Estimated by a model fitted to DFT

Calculations on a film of ZrB2(10-11) on Ni3P(101) with ML-predicted r2SCAN+rVV10 yield a work of separation per unit area of 3.84 J/m2.
With ML-predicted r2SCAN+rVV10, we obtain for a film of Ag(100) on cubic PbTiO3(110) (remark: this method failed a lab check: work of separation) a work of separation per unit area of 0.87 J/m2.
With ML-predicted r2SCAN+rVV10, we obtain for a film of Ni3Si(100) on Pt2Ge(10-11) a work of separation per unit area of 3.96 J/m2.
Calculations on a film of HfGe2(001) on Cd(0001) with ML-predicted r2SCAN+rVV10 yield a work of separation per unit area of 1.27 J/m2.
With ML-predicted r2SCAN+rVV10, we obtain for a film of Bi2Ru2O7(110) on Ta3Al2C(110) a work of separation per unit area of 4.72 J/m2.
Calculations on a film of Cu3Sn(100) on AcH2(111) with ML-predicted r2SCAN+rVV10 yield a work of separation per unit area of 1.61 J/m2.
Calculations on I41md NbP(103) on R-3m Sr2NBr(0001) with ML-predicted r2SCAN+rVV10 (remark: this method failed a lab check: work of separation) yield a work of separation per unit area of 0.37 J/m2.
Calculations on a film of Si2N2O(110) on YScO3(110) with ML-predicted r2SCAN+rVV10 yield a work of separation per unit area of 2.43 J/m2.
Calculations on a film of Pd3Sn(111) on MgTiO3(01-12) with ML-predicted r2SCAN+rVV10 (remark: this method failed a lab check: work of separation) yield a work of separation per unit area of 1.03 J/m2.
With ML-predicted r2SCAN+rVV10, we obtain for a film of Hf(0001) on BiAlO3(11-20) (remark: this method failed a lab check: work of separation) a work of separation per unit area of 4.34 J/m2.
With ML-predicted r2SCAN+rVV10, we obtain for a film of Ga2Te5(100) on Sr2NI(0001) a work of separation per unit area of 0.52 J/m2.
Calculations on a film of Ni5Ge3(100) on GaSe(0001) (P63/mmc) with ML-predicted r2SCAN+rVV10 (remark: this method failed a lab check: work of separation) yield a work of separation per unit area of 0.72 J/m2.
Calculations on a film of ThRh3(100) on ZrSi(010) with ML-predicted r2SCAN+rVV10 yield a work of separation per unit area of 4.99 J/m2.
With ML-predicted r2SCAN+rVV10, we obtain for a film of Ir3Ge7(100) on Cu2SnTe3(010) a work of separation per unit area of 1.02 J/m2.
With ML-predicted r2SCAN+rVV10, we obtain for In(101)/LaOBr(001) (matlockite structure) (remark: this method failed a lab check: a work of adhesion's change between two substrates) an interface separation energy of 0.25 J/m2.
With ML-predicted r2SCAN+rVV10, we obtain for Fm-3m Pt(111) on P-62m CaAgP(10-10) (remark: this method failed a lab check: work of separation) a work of separation per unit area of 2.97 J/m2.
Calculations on a film of FePt(100) on LaNi2(100) with ML-predicted r2SCAN+rVV10 yield a work of separation per unit area of 3.63 J/m2.
Calculations on a film of TlErS2(0001) on Sr2PdO3(101) with ML-predicted r2SCAN+rVV10 yield a work of separation per unit area of 0.76 J/m2.
Calculations on a film of Cu(111) on TaAs(001) with ML-predicted r2SCAN+rVV10 yield a work of separation per unit area of 4.06 J/m2.
With ML-predicted r2SCAN+rVV10, we obtain for a film of HfS3(001) on NbFeSb(110) a work of separation per unit area of 1.37 J/m2.
With ML-predicted r2SCAN+rVV10, we obtain for a film of LuPd(110) on Ni3Si(110) a work of separation per unit area of 4.38 J/m2.
With ML-predicted r2SCAN+rVV10, we obtain for Im-3m W(110) on P6222 NbGe2(10-10) a work of separation per unit area of 3.73 J/m2.
Calculations on Mg(0001)/PtSi(011) (MnP structure) with ML-predicted r2SCAN+rVV10 (remark: this method has passed no lab check, and failed one on pairs that react) yield an interface separation energy of 1.97 J/m2.
With ML-predicted r2SCAN+rVV10, we obtain for a film of Bi2Se3O10(100) on Bi2GeO5(100) a work of separation per unit area of 0.67 J/m2.
Calculations on Sc(0001)/O-terminated PtCoO2(0001) (delafossite structure) with ML-predicted r2SCAN+rVV10 (remark: this method has passed no lab check, and failed one on pairs that react) yield an interface separation energy of 6.41 J/m2.
With ML-predicted r2SCAN+rVV10, we obtain for a film of FeAl3Si2(100) on CrO2(110) a work of separation per unit area of 2.29 J/m2.
Calculations on a film of Ni3S2(01-12) on NbFeSb(110) with ML-predicted r2SCAN+rVV10 (remark: this method failed a lab check: work of separation) yield a work of separation per unit area of 2.64 J/m2.
With ML-predicted r2SCAN+rVV10, we obtain for a film of CuAl2(211) on MnGa(001) a work of separation per unit area of 3.43 J/m2.
With ML-predicted r2SCAN+rVV10, we obtain for a film of Ni2Ge(001) on Hf(10-10) a work of separation per unit area of 4.64 J/m2.
With ML-predicted r2SCAN+rVV10, we obtain for a film of CaAg(010) on VTc(100) a work of separation per unit area of 2.56 J/m2.
Calculations on a film of Ni3Sn4(20-1) on RuAl(100) with ML-predicted r2SCAN+rVV10 yield a work of separation per unit area of 3.9 J/m2.
With ML-predicted r2SCAN+rVV10, we obtain for a film of Rh(100) on Nd2O2S(0001) (remark: this method failed a lab check: work of separation) a work of separation per unit area of 1.8 J/m2.